Machine-learning estimates, not calculations

compound  theory  remark  result
Fm-3m TiC(100) on top of P6/mmm ScB2(0001)  ML-estimated r2SCAN+rVV10  -  ideal work of separation (W_sep) 4.17 J/m2
Fm-3m ErAs(100) on top of P-4m2 HgCdTe2(001) [zincblende (100)]  ML-estimated r2SCAN+rVV10  this method failed a lab check: work of separation  ideal work of separation (W_sep) 0.58 J/m2
P4/mmm PdHg(101) on top of I4/mmm Y2BiO2(101)  ML-estimated r2SCAN+rVV10  -  ideal work of separation (W_sep) 1.09 J/m2
Pm-3m TbZn(100) on top of Fm-3m TiC(100)  ML-estimated r2SCAN+rVV10  -  ideal work of separation (W_sep) 2.56 J/m2
P63/mcm Ti5Si3(10-11) on top of P63/mmc Hf(10-11)  ML-estimated r2SCAN+rVV10  -  ideal work of separation (W_sep) 3.78 J/m2
Cmcm SrSn(010) on top of P4mm BaTiO3(110)  ML-estimated r2SCAN+rVV10  this method failed a lab check: work of separation  ideal work of separation (W_sep) 0.88 J/m2
P4/mmm FeNi(001) on top of Pnma SrSnO3(001)  ML-estimated r2SCAN+rVV10  this method failed a lab check: work of separation  ideal work of separation (W_sep) 2.81 J/m2
P42/mnm Ti2N(111) on P21/m TiS3(10-1)  ML-estimated r2SCAN+rVV10  this method failed a lab check: work of separation  ideal work of separation (W_sep) 4.15 J/m2
R-3m Ge4As2Te7(0001) on top of R-3m CaCN2(01-12)  ML-estimated r2SCAN+rVV10  -  ideal work of separation (W_sep) 0.35 J/m2
Fm-3m Au(111) on I41md NbP(103)  ML-estimated r2SCAN+rVV10  -  ideal work of separation (W_sep) 1.86 J/m2
Ga(010) on YTaO4(010) (M′-fergusonite structure)  ML-estimated r2SCAN+rVV10  this method failed a lab check: a work of adhesion's change between two substrates  separation work 0.66 J/m2
I41/amd Mo2N(101) on Pnma TiB(210)  ML-estimated r2SCAN+rVV10  -  ideal work of separation (W_sep) 4.55 J/m2
R-3m Bi2Te2Se(0001) on top of Pbca ZnAs(001)  ML-estimated r2SCAN+rVV10  -  ideal work of separation (W_sep) 0.3 J/m2
Fd-3m ScNi2(111) on top of R-3m RbYS2(0001)  ML-estimated r2SCAN+rVV10  this method failed a lab check: work of separation  ideal work of separation (W_sep) 0.34 J/m2
P4mm BaTiO3(210) on top of R-3m SrZrN2(10-14)  ML-estimated r2SCAN+rVV10  -  ideal work of separation (W_sep) 1.57 J/m2
Pm-3m VTc(110) on top of Imm2 Cu2SnTe3(010)  ML-estimated r2SCAN+rVV10  -  ideal work of separation (W_sep) 2.23 J/m2